# Output of a DFT surrogate for possibly hypothetical materials

When Mn4Nb4Mo4Pt3 (P-42m) is calculated with ML-r²SCAN, the enthalpy of formation is -0.28 eV atom⁻¹. When a LaCo5/ZnS (001) stack is calculated with ML-r²SCAN, the energy per unit interface area is -0.66 J/m². When La4LiGeO8(201) surface (Cmmm, No. 65) (from the bulk band edges) is calculated with ML-r2SCAN+U, the valence band maximum below the vacuum level is 3.62 eV. When Zn2AuMgSr (Imm2, No. 44) is calculated with ML-r²SCAN, the B_0 is 55 GPa.